Approximate values: calculated results with some random noise added.

If you need the metastable (2+/3+) charge transition level above the VBM for a complex of Ga-site Ca and O-site N in β-gallium(III) oxide, approximate HSE06 gives 1.96 eV.
Next is a complex of O-site F and an interstitial H atom in orthorhombic hafnia (Pca2$_1$), where approximate HSE06 puts the metastable (0/+) charge transition level above the VBM at 2.2 eV.
The table lists the approximate HSE06 metastable (0/+) charge transition level above the VBM for a complex of Ga-site Cd and N-site P in wurtzite gallium nitride (P6$_3$mc) (remark: Cd_Ga–P_N can rearrange into a lower defect) as about 0.71 eV.
Modelling a complex of Si-site Sn and an interstitial K atom in alpha-quartz silica (remark: the host may rearrange around Sn_Si–K_i(0); the host may rearrange around Sn_Si–K_i(-1)) with approximate r²SCAN, one finds that the metastable (-/0) charge transition level above the VBM is about 2.91 eV.
Turning to a complex of O-site S and an O vacancy in monoclinic hafnia (remark: S_O–v_O(+6) is lower with its parts further apart; S_O–v_O(+6) has rearranged away from the named sites; S_O–v_O(+6) may not be converged; the host may rearrange around S_O–v_O(+6); a level of S_O–v_O may be missing), the approximate r²SCAN metastable (5+/6+) charge transition level above the VBM amounts to about 0.77 eV.
